Machine-learning estimates, not calculations

{"compound": "Pt(001) deposited on Bi2O3(−101)", "method": "ML-predicted r2SCAN+rVV10", "remark": "this method failed a lab check: a work of adhesion's change between two substrates", "work of separation (WoS) [J/m^2]": 1.29}